Crystal, Symmetry, Case, Functional, Surface energy γ [J/m²]
(031)-oriented copper dialuminide surface, Immm, -, ML-r2SCAN, 1.16
(112)-oriented Nb4Cr20B9C3 surface, P-42m, -, ML-r2SCAN, 3.19
Ga2Sn2O7, C2/c, (11-1) surface, ML-r2SCAN, 1.02
(116)-oriented SrLaInBi surface, P4/nmm, -, ML-r2SCAN, 0.59
(201)-oriented Fe4Mn5 surface, P4/mmm, -, ML-r2SCAN, 2.08
(100)-oriented Ta3TiNbV3Si4 surface, Pma2, -, ML-r²SCAN+rVV10, 2.87
(211)-oriented lutetium pyrosilicate surface, Fd-3m, -, ML-r2SCAN, 1.82
(112)-oriented La5PtCu2 surface, I4/mcm, -, ML-r2SCAN, 0.84